Surrogate-model predictions

crystal	symmetry	system	method	remark	result
monoclinic HfO2	P21/c	single S atom replacing O in the first coordination shell of one Na atom in an interstitial position	surrogate HSE06	-	binding energy (positive if they attract) (Fermi level at mid-gap) 0.14 eV
wurtzite GaN	P63mc	O on N's site next to interstitial Mn	surrogate HSE06	shallow levels aren't counted	transition level above valence band (+3/+2) 0.9 eV
rutile SnO2	-	first-neighbour pair formed by the V_Sn defect and a single Co interstitial	ML-HSE06	shallow levels aren't counted	+2/+1 charge-state transition energy above the VBM 0.83 eV
diamond-cubic Ge	-	nearest-neighbour configuration of an interstitial C atom and the Sb-on-Ge substitution	ML-HSE06	-	complex binding energy for total charge -1 0.55 eV
diamond cubic Si	-	pair made of a gallium substitutional and interstitial vanadium	ML-estimated hybrid DFT (HSE06)	shallow levels aren't counted	(0/+1) defect level below the bottom of the conduction band 0.26 eV
zinc-blende ZnSe	-	nearest-neighbor pair of carbon replacing a selenium atom and arsenic on the zinc site	ML-predicted HSE06	-	association energy for As_Zn(+1) + C_Se(-1) → As_Zn–C_Se(0) 1.22 eV
BeO	-	interstitial N atoms [+1], wurtzite	estimated HSE06	-	kinetic barrier to long-range diffusion 2.45 eV
bixbyite Y2O3	-	Mg on the Y site beside Ge substituting for Y	ML-predicted HSE06	shallow levels aren't counted	transition level above valence band (0/-2) 3.92 eV